Q: What does ML-r2SCAN give for YMnAl2Co10 [P-31c]?
A: The resistivity–mean free path product along the best axis is 15.0 ×10⁻¹⁶ Ω m².

Task: estimate the ML-r2SCAN result for CaLaSc4Ni2Ru2 [Cm].
Answer: resistivity–mean free path product along the best axis 19.0 ×10⁻¹⁶ Ω m²